These calculated values have been blurred a little, so none is exact

We ran approximate HSE06 on the nearest-neighbour configuration of the V_Hf defect and the H_i defect in ferroelectric orthorhombic HfO2 (remark: the host may rearrange around v_Hf–H_i(+2); a lower state of v_Hf–H_i(+2) may be missing; the host may rearrange around v_Hf–H_i(+1)) and found that its ε(+2/+1) measured down from the conduction band edge is 5.86 eV.
We ran approximate HSE06 on In substituting for Ga directly beside substitutional Ge on the Ga site in wurtzite GaN (P63mc) and found that its neutral binding energy is -0.09 eV.
When one Ga atom in place of a host Si atom directly beside the Ge_Si substitutional defect in α-quartz SiO2 is calculated with approximate HSE06, the binding energy for Ga_Si(+1) + Ge_Si(0) → Ga_Si–Ge_Si(+1) is 0.58 eV.
We ran approximate HSE06 on Mg on Sc's site next to Mg on Sc's site in bixbyite Sc2O3 (remark: the host may rearrange around Mg_Sc–Mg_Sc(+1)) and found that its location of ε(+1/0) above the valence band edge is 0.97 eV.
When a complex of a N_O substitution and S at an O site in β-Ga2O3 is calculated with approximate HSE06 (remark: N_O–S_O(+5) may not be converged; the host may rearrange around N_O–S_O(+5)), the (+5/+3) level measured from the valence band maximum is 1.1 eV.
When the +1 state of the Cu interstitial in Si (Fd-3m) (diamond-cubic) is calculated with approximate r2SCAN, the energy barrier for diffusion (excluding formation) (in all three dimensions) is 0.65 eV.
We ran approximate HSE06 on a complex of substitutional carbon on the silicon sublattice and nitrogen substituting for carbon in 3C-SiC and found that its (+1/0) level measured from the valence band maximum is 1.39 eV.
We ran approximate r2SCAN on interstitial P with charge +1 in ZnTe (zinc-blende) and found that its migration barrier (in all three dimensions) is 0.56 eV.